| crystal | method | ρ_mass [g/cm^3] |
|---|---|---|
| a-MgSiTaOxNy (Mg:Si:Ta = 59:33:8, O:N = 88:12) | an ML model of a learned potential | 3.45 |
| a-Si0.7Ta0.25Y0.05O2.1 | an ML model of a learned potential | 3.55 |
| a-SiTiOxNy (Si:Ti = 95:5, O:N = 93:7) | an ML model of a learned potential | 2.27 |
| a-SiYAlOxNy (Si:Y:Al = 54:24:22, O:N = 69:31) | an ML model of a learned potential | 3.42 |
| a-Se14Si19Te67 | an ML model of a learned potential | 4.68 |
| a-Al13As23S14Se26Sn24 | an ML model of a learned potential | 4.57 |
| a-Si0.51Ta0.49O2.245 | an ML model of a learned potential | 4.46 |
| a-Zn0.85Ta0.15O1.225 | an ML model of a learned potential | 5.06 |
| a-Ge44S12Se33Si11 | an ML model of a learned potential | 4.02 |
| amorphous Al60As40 oxynitride with 37% N | an ML model of a learned potential | 3.61 |
| a-Al0.47La0.29Si0.24O1.62 | an ML model of a learned potential | 3.92 |
| a-Si0.69Al0.24Mg0.07O1.81 | an ML model of a learned potential | 2.33 |